Formula & Symmetry & Functional & Bare plasma frequency ω$_{pl}$ [eV] \\
\hline
CuPdAu$_{3}$ & C2/m, No. 12 & ML-DFT-r2SCAN & 6.46 \\